Estimated by a model fitted to DFT

surrogate r2SCAN+rVV10 gives P6/mmm AlB2(0001) on Pm-3m TiRu(110) a work of separation of 4.6 J/m².
surrogate r2SCAN+rVV10 predicts that Fm-3m Al(110) on P-3m1 Ba5Nb4O15(0001) (remark: this method failed a lab check: work of separation) has a work of separation of 0.7 J/m².
surrogate r2SCAN+rVV10 gives Fd-3m CoCr2O4(110) on R-3m NaHF2(01-12) a work of separation of 0.8 J/m².
surrogate r2SCAN+rVV10 predicts that a film of Ia-3 Pr₂O₃ (100) on I-42d SiO₂ (001) has a work of separation of 2.3 J/m².
surrogate r2SCAN+rVV10 predicts that a film of P3₁21 GaPO₄ (0001) on P-3m1 Ag₂BaS₂ (0001) has a work of separation of 0.6 J/m².
surrogate r2SCAN+rVV10 predicts that a film of Pnma Pt₃Ge₂ (001) on Pm-3n Nb₃Au (111) has a work of separation of 4 J/m².
surrogate r2SCAN+rVV10 gives a film of I4/m Hf₅Te₄ (110) on Pm-3m NdCd (100) a work of separation of 1.6 J/m².
surrogate r2SCAN+rVV10 gives Cmcm Y3Ge4(001) on I4/mcm Ir3Si(110) a work of separation of 4.2 J/m².
surrogate r2SCAN+rVV10 gives P63/mmc K3Sb(10-10) on P42/nmc ZrO2(101) a work of separation of 0.4 J/m².
surrogate r2SCAN+rVV10 gives Fm-3m TaC(100) on P4mm PbTiO3(100) (remark: this method failed a lab check: work of separation) a work of separation of 1.6 J/m².
surrogate r2SCAN+rVV10 predicts that a film of Fd-3m LaRh₂ (110) on F-43m BP (110) (remark: this method failed a lab check: work of separation) has a work of separation of 2.9 J/m².
surrogate r2SCAN+rVV10 predicts that I4/mmm ZrAl3(001) on Fm-3m PaAs(100) has a work of separation of 2.3 J/m².
surrogate r2SCAN+rVV10 predicts that Mo(110) on WSi2(110) (molybdenum disilicide structure) (remark: this method has passed no lab check, and failed one on pairs that react) has a work of separation of 4.9 J/m².